Cs3Cu5O4 (P2_1/c) by ML-r²SCAN → mean electron effective mass 1.4 electron masses
As4CaO20P4 (P-1) by ML-r2SCAN+U → mean electron effective mass 0.7 electron masses
GeNbO4 (Cc) by ML-r²SCAN → mean electron effective mass 2.3 electron masses
BaNiO5Sm2 (Immm) by ML-r2SCAN+U → mean electron effective mass 0.8 electron masses
FH9Nb4O4S13 (P-1) by ML-r2SCAN+rVV10 → mean electron effective mass 9 electron masses
Rb2(N3)Cl (P4/mbm) by ML-r2SCAN+rVV10 → mean electron effective mass 0.8 electron masses
C15H9NCl2O (P-1) by ML-r2SCAN+rVV10 → mean electron effective mass 6 electron masses
Cs2I6Sn (I4/m) by ML-r2SCAN+rVV10 → mean electron effective mass 0.4 electron masses